Estimates for ideal, clean interfaces

surrogate r2SCAN+rVV10 run on film of tetragonal TaMoN(001) on titanium disilicide (021) (Cmcm) finished: interface separation energy = 1.6 J m-2
surrogate r2SCAN+rVV10 run on film of rock-salt magnesium oxide (100) on rhombohedral KYS₂(101̄4) finished: interface separation energy = 0.4 J m-2